Co_i diffusion in CoS (No. 84) (ion charge: 2, path: the easiest) was studied in ML-HSE06 on a learned potential's paths, where its activation barrier for hopping equals 0.68 eV.
Within ML-HSE06 + SOC, the ZnTe0.3125S0.6875/AlP interface, (001) orientation, at the in-plane lattice constant of GaAs (remark: this method failed a lab check) is found to have a VBO (first layer − the second layer) of 0.29 eV.
Ca3Rh4Nb4 (P-4m2) was studied in ML-r2SCAN, where its shear modulus of elasticity equals 37.7 GPa.
amorphous Si80Al17Y3 oxide was studied in ML-r2SCAN (remark: a learned potential made the glass), where its dielectric constant κ (static) equals 4.49.
Within ML-HSE06, TiCr9NiS3O14 (P-1) is found to have an ε_inf of 6.22.
Within ML-r2SCAN, a (111) slab of Hf3MgN4 (No. 221) is found to have an E_surf of 2.56 J/m².
Within ML-r2SCAN, the (110) surface of ErCo4Al8 (I4/mmm) is found to have a work function φ of 4.06 eV.
amorphous B56Si44 oxynitride with 55% N was studied in ML-r2SCAN+rVV10 (remark: a learned potential made the glass), where its Young modulus equals 111 GPa.
Within an ML model of an optimally tuned hybrid, Mg14CuYO16 (No. 123) is found to have an estimated electronic band gap of 3.46 eV.
Within ML-r2SCAN+rVV10 with HSE06 band edges, a lanthanum-for-cesium substitution in SnCdCs2Te2Se2 (No. 5) (remark: further charges may be stable) is found to have an ε(+1/0) − E_v of 1.41 eV.
MgO2H2 (No. 227) was studied in ML-r2SCANh, where its static k value equals 6.17.
a tetragonal TaAs (001) contact on monoclinic PbTi3O7 (001) was studied in ML-r2SCAN+rVV10 with HSE06 band edges (remark: this method failed a lab check), where its n-type SBH equals 0.59 eV.
R-3m CdCl2(0001) on P21/m MnS3(10-1) was studied in ML-r2SCAN+rVV10 with HSE06 band edges, where its VBO (film − the substrate) equals -3.42 eV.
A (001) slab of CrSrNaF6 (No. 14) (from the bulk band edges) was studied in ML-HSE06, where its ionization energy equals 7.24 eV.
Within ML-r2SCAN+rVV10, a (100) slab of SnFrSe2S (No. 2) is found to have an ionization energy of 4.90 eV.
Within an ML model of the study of a defect (r2SCAN+rVV10, against HSE06's band edges), an iron-for-germanium substitution in Ge4TeSe3 (No. 31) (remark: further charges may be stable) is found to have an energy of formation of the defect with the Fermi energy at the gap centre, in the growth limit that favours it of 0.61 eV.